These calculated values have been blurred a little, so none is exact

Task: estimate the approximate HSE06 hybrid DFT result for La on Zr's site next to La on Zr's site in monoclinic ZrO2 in P21/c (remark: the host may rearrange around La_Zr–La_Zr(+2); the host may rearrange around La_Zr–La_Zr(0)).
Answer: trap level E_t − E_v (+2/0) 1.01 eV